Estimates for ideal, clean interfaces

Fm-3m Ag(100) on Cmcm BaPdS2(010)
functional: ML-predicted r2SCAN+rVV10
remark: this method failed a lab check: work of separation
work of separation: 0.86 J/m²

YI₃(0001) on Fe₂O₃(0001)
functional: ML-predicted r2SCAN+rVV10
work of separation: 0.31 J/m²

MoN(112̄0) on Al(100)
functional: ML-predicted r2SCAN+rVV10
work of separation: 3.3 J/m²

Pm-3m TiIr3(100) on P4/mmm FePt(001)
functional: ML-predicted r2SCAN+rVV10
work of separation: 6.81 J/m²